## rhombohedral ZnTiO₃(0001) (#148)
ML-r²SCAN+rVV10 results
ionization energy: 6.63 eV

## monoclinic TiMnAuP (#11)
ML-r²SCAN+rVV10 results
estimated E_gap: 0.00 eV

## amorphous Y₀.₃₅La₀.₃₄Si₀.₃₁O₁.₆₅₅
an ML model of a learned potential results
ρ_mass: 4.90 g/cm^3

## magnesium orthosilicate (101) on top of lanthanum oxybromide (001), coincidence cell 2
ML-r²SCAN+rVV10 results
remark: this method failed a lab check
ideal work of separation: 0.44 J m-2